Estimated by a model fitted to DFT

We ran estimated HSE06 on a complex of As replacing a Se atom and a Se_Zn substitution in sphalerite ZnSe and found that its charge-conserving binding energy for As_Se(-1) + Se_Zn(+1) → As_Se–Se_Zn(0) is 1.04 eV. When interstitial S diffusion in CaF2 [Fm-3m] (fluorite-type, charge 0) is calculated with ML-r2SCAN, the migration barrier is 0.76 eV. When Hf at a Si site beside As at a Si site in α-quartz SiO2 is calculated with ML-estimated HSE06, the complex binding energy, As_Si(-1) + Hf_Si(0) → As_Si–Hf_Si(-1) is 0.81 eV. We ran estimated HSE06 on a complex of a La atom occupying a Zn site and interstitial Fe in wurtzite ZnO [P63mc] and found that its binding energy, neutral complex from neutral partners is 0.04 eV. When a Ta_Si substitution next to interstitial H in sinoite (Si2N2O) is calculated with ML-estimated HSE06, the energy gain upon Ta_Si(+1) + H_i(-1) → Ta_Si–H_i(0) is 2.41 eV. We ran ML-HSE06 on a nearest-neighbor pair of rhenium on the tin site and oxygen at a tin site in rutile SnO2 and found that its binding energy, neutral complex from neutral partners is 2.37 eV. When migration of interstitial Au in Si [Fd-3m] (diamond-cubic, charge 0) is calculated with ML-predicted r2SCAN, the energy barrier for diffusion (excluding formation) is 0.31 eV. When As on N's site next to Y on Al's site in wurtzite AlN [P63mc] is calculated with surrogate HSE06 (remark: shallow levels aren't counted), the charge transition level (+3/+2) below the conduction band minimum is 4.97 eV. When Ni_C–V_C pair carrying total charge 0 in C [Fd-3m] (diamond-cubic) is calculated with ML-r2SCAN, the kinetic barrier to long-range diffusion is 7.44 eV. When Al_In bound to a nearest-neighbour In vacancy in charge state -3 in InP [F-43m] (zinc-blende) is calculated with ML-estimated r2SCAN, the migration barrier is 2.26 eV. We ran ML-predicted HSE06 on interstitial F next to interstitial Zn in zinc-blende ZnTe and found that its defect-pair binding energy for F_i(-1) + Zn_i(+2) → F_i–Zn_i(+1) is 0.94 eV. When substitutional copper on the tin sublattice paired with a Na_Sn substitution in alpha-SnO is calculated with ML-predicted HSE06, the binding energy (positive if they attract) (between neutral defects) is 0.59 eV. When the Nb-on-Hf substitution in the first coordination shell of the In-on-Hf substitution in monoclinic HfO2 is calculated with estimated HSE06, the pair binding energy at total charge 0 is 0.34 eV. We ran ML-HSE06 on Y in place of one Zr atom beside Sc substituting for Hf in Hf0.5Zr0.5O2 in hafnia's polar orthorhombic form, with Hf and Zr in alternate (001) planes and found that its binding energy of the complex formed via Sc_Hf(-1) + Y_Zr(-1) → Sc_Hf–Y_Zr(-2) is -0.14 eV. We ran surrogate HSE06 on the C_Ga-Hf_Ga pair in wurtzite GaN (remark: shallow levels aren't counted) and found that its thermodynamic +2/+1 level above the valence band is 2.68 eV. We ran surrogate HSE06 on the 1NN complex of interstitial Fe with C on the La sublattice in hexagonal La2O3 [P-3m1] (remark: shallow levels aren't counted) and found that its -3/-4 level relative to the VBM is 4.48 eV.